# Values estimated by a neural network (not simulated directly)

ML-r2SCAN gives a (101) slab of monoclinic Ca2MgAlO3(PO4) (space group P2_1) an ionization potential of 5.54 eV. ML-r2SCAN predicts that a (021) slab of orthorhombic Na3Li2AlSi2O8 (space group Cmce) has an ionization potential of 4.98 eV.